{"formula": "Dy3IrO7", "sg": "P-1", "case": "Dy/Ir site exchange, charge: 0", "xc": "ML-r²SCAN", "energy to exchange two nearby atoms [eV]": 2.54}
{"formula": "a-HfO2–crystalline MoZrC2 interface, interfacial oxygen 4.5 nm⁻²", "xc": "ML-r²SCAN", "remark": "a learned potential made the glass; this method failed a lab check", "effective work function [eV]": 3.89}
{"formula": "Nb3Ir/Ge(001) interface", "xc": "ML-r2SCAN with HSE06 band edges", "remark": "this method failed a lab check", "electron barrier [eV]": 0.51}
{"formula": "β-Al0.25In0.25Ga1.5O3/β-Al0.5In0.5GaO3 on β-Al0.5In0.25Ga1.25O3(−201)", "xc": "an ML model of a dielectric-dependent hybrid + spin-orbit coupling", "remark": "this method failed a lab check", "hole barrier from the first layer into the second [eV]": -0.28}
{"formula": "amorphous Fe0.52Mo0.19Co0.19B0.1 alloy", "xc": "ML-r²SCAN", "remark": "a learned potential made the glass", "density [g/cm³]": 8.34}
{"formula": "a-Ga0.09Ge0.26S0.65", "xc": "ML-r2SCAN+rVV10", "remark": "a learned potential made the glass", "formation energy [eV/atom]": -0.36}
{"formula": "amorphous Si68Ta25Y7 oxynitride with 36% N", "xc": "an ML model of a learned potential", "density [g/cm³]": 4.29}
{"formula": "a-Ga0.34Ge0.1As0.56", "xc": "ML-r2SCAN+rVV10", "remark": "a learned potential made the glass", "formation energy [eV/atom]": -0.16}